A fitted model's guesses (not simulated directly)

[ML-hybrid DFT (HSE06)] C6H4I2 [No. 14]: estimated VBM–CBM gap = 3.87 eV
[ML-hybrid DFT (HSE06)] Cs3AuCl2 [No. 123]: estimated VBM–CBM gap = 3.20 eV
[ML-hybrid DFT (HSE06)] SiGeBi4O6F8 [No. 40]: estimated VBM–CBM gap = 5.08 eV
[ML-hybrid DFT (HSE06)] NbO(AsO4) [Pnma]: estimated VBM–CBM gap = 4.28 eV
[ML-hybrid DFT (HSE06)] FeGeF7 [C2221]: estimated VBM–CBM gap = 5.03 eV
[ML-hybrid DFT (HSE06)] LaSbO3 [No. 148]: estimated VBM–CBM gap = 4.15 eV
[ML-hybrid DFT (HSE06)] La2Ru2SnSi [No. 99]: estimated VBM–CBM gap = 0.00 eV
[ML-hybrid DFT (HSE06)] In3Li3TiS8 [No. 6]: estimated VBM–CBM gap = 1.87 eV
[ML-hybrid DFT (HSE06)] PbTe3 [No. 123]: estimated VBM–CBM gap = 0.00 eV
[ML-hybrid DFT (HSE06)] S10H26Cl2ZnN6O8 [No. 2]: estimated VBM–CBM gap = 4.66 eV
[ML-hybrid DFT (HSE06)] CaV2O6 [C222]: estimated VBM–CBM gap = 4.30 eV
[ML-hybrid DFT (HSE06)] Ba5Ra2Sr6IrO16 [No. 148]: estimated VBM–CBM gap = 2.29 eV
[ML-HSEsol] CuMn7Cd23BS32 [No. 8]: estimated VBM–CBM gap = 1.26 eV
[ML-HSE06+D3] KZnSi3As5 [P2221]: estimated VBM–CBM gap = 1.31 eV
[an ML model of an optimally tuned hybrid with spin-orbit coupling] La2O2Se [No. 164]: estimated VBM–CBM gap = 3.79 eV
[ML-hybrid DFT (HSE06)] ZnMn2Se3 [No. 11]: estimated VBM–CBM gap = 2.49 eV
[ML-hybrid DFT (HSE06)] CsBiSe2 [No. 2]: estimated VBM–CBM gap = 2.13 eV
[ML-hybrid DFT (HSE06)] Fr2ZnS2 [No. 72]: estimated VBM–CBM gap = 3.30 eV
[ML-GW (G0W0 from r2SCAN)] SrGa2TiSiO8 [No. 2]: estimated VBM–CBM gap = 6.42 eV
[ML-hybrid DFT (HSE06)] Sc2AgAl9 [No. 123]: estimated VBM–CBM gap = 0.00 eV
[ML-hybrid DFT (HSE06)] Mn5Ge2P2WO20 [C2/m]: estimated VBM–CBM gap = 1.77 eV
[ML-DD-r2SCANH with spin-orbit coupling] BaMnAsF [No. 129]: estimated VBM–CBM gap = 1.92 eV
[ML-hybrid DFT (HSE06)] C6H8TiN10O2S2 [No. 15]: estimated VBM–CBM gap = 2.68 eV
[ML-hybrid DFT (HSE06)] Ba2BiMnSe5 [No. 36]: estimated VBM–CBM gap = 0.00 eV
[ML-hybrid DFT (HSE06)] Ca2NpTaO6 [No. 12]: estimated VBM–CBM gap = 1.85 eV
[ML-hybrid DFT (HSE06)] ZrNiIrIn [No. 139]: estimated VBM–CBM gap = 0.00 eV
[ML-hybrid DFT (HSE06)] LiCoIrS3 [No. 11]: estimated VBM–CBM gap = 1.69 eV
[ML-G0W0 with spin-orbit coupling] Zn4In3Ga3As6S4 [No. 7]: estimated VBM–CBM gap = 1.28 eV
[ML-hybrid DFT (HSE06)] Ta12Ti3Ga8C16 [No. 166]: estimated VBM–CBM gap = 0.00 eV
[ML-hybrid DFT (HSE06)] Rb2Si4Se9 [P-62m]: estimated VBM–CBM gap = 2.85 eV
[ML-hybrid DFT (HSE06)] CuMg2Se6 [No. 14]: estimated VBM–CBM gap = 0.17 eV
[ML-hybrid DFT (HSE06)] Li3MgV4Co5Ge5 [No. 44]: estimated VBM–CBM gap = 1.21 eV